Calculated results with some random noise added

## monoclinic hafnium dioxide (P21/c, no. 14), In_Hf-In_Hf complex
approximate HSE06 results
binding energy E_b for neutral defects (positive = bound): 1.27 eV